Wherever a method is named below, the value is a machine-learned estimate of what it would give, not a calculation or measurement. Some random noise has been added.

The ML-HSE06 result for the pair dissociation energy (energy needed to split the neutral pair into isolated neutral defects) of Cl at an interstitial site paired with H occupying one Si site at nearest-neighbour distance in Si (Fd-3m) is 3.77 eV.
For reference, the ML-r2SCAN interface segregation energy (referenced to the dopant inside the semiconductor, negative if the best interface site attracts it) for the amorphous PrYO3/Ge(001) heterointerface hosting Te on the Ge sublattice (remark: an idealized interface; a learned potential made the glass) is -3.53 eV.
Question: For one Zr atom in an interstitial position at the boundary between Ge(001) and a film of amorphous TiZrO4 (remark: an idealized interface; a learned potential made the glass), what is the best-site segregation energy in ML-r2SCAN? Answer: -4.2 eV.
The ML-r2SCAN+rVV10 value of the relaxed separation energy per unit area for an interface holding 9.6 atoms/nm² of N between Al3Sc(111) and C54-type TiSi2(111) (remark: this method has passed no lab check, and failed one on pairs that react) is 1.4 J/m².
If ML-r2SCAN is used for a single Pt interstitial where YSn3 meets SiGe(001) (remark: an idealized interface), the resulting interfacial segregation energy is about -2.8 eV.
For Hf(0001) deposited over 12.9 atoms/nm² of N on Mo-ended A15-type Mo3Si(110) (remark: not checked against measurements), the film-substrate work of separation (including relaxation, with the impurity remaining on the surface where it is more stable) at the ML-r2SCAN level of theory is 3.12 J/m².
Note on Bi(0001) on NbO(110) (niobium monoxide structure) with Mn at a dose of 5.0e14 cm^-2 trapped beneath the film (remark: not checked against measurements): relaxed work of separation (impurity left on the energetically preferred surface) with ML-r2SCAN is about 1.83 J/m².
With the ML-r2SCAN functional, the energy of segregation (dopant at the optimal interface site minus dopant in the semiconductor) for a single S interstitial at an interface site in the amorphous La0.8Si0.2O1.6/Si(001) stack (remark: an idealized interface; a learned potential made the glass) works out to -4.31 eV.
The table lists the ML-r2SCAN interfacial segregation energy (energy at the preferred interface site, taking the semiconductor interior as zero) for the TaGe2/Si(110) heterointerface hosting Zn at an interstitial site (remark: an idealized interface) as -2.3 eV.
For La3Sn7 (relaxed from COD 1563210) on SiGe(001) with an extra Cl atom between lattice sites at the interface (remark: an idealized interface), ML-r2SCAN gives the interface segregation energy as -3.96 eV.
The ML-r2SCAN+rVV10 result for the relaxed work of separation of Au(001)/LiTaO3(10-10) (lithium niobate structure) with 4.3e14 atoms/cm² of F between film and substrate (remark: this method failed a lab check: a work of adhesion's change between two substrates) is 1.42 J/m2.
ML-r2SCAN+rVV10 puts the work of adhesion (energy per area to part the interface into relaxed surfaces, leaving the impurity where the energy is lower) for the CuZn(110)/rock salt-type MgO(110) interface with 10.7 Mn atoms per square nanometre (remark: this method failed a lab check: a work of adhesion's change between two substrates) at about 2.3 J/m2.
In this work, the pair binding energy (energy of the isolated neutral defects minus that of the neutral pair) for germanium with substitutional O on the Ge site sitting right next to the Mn interstitial at the ML-HSE06 level is 3.18 eV.
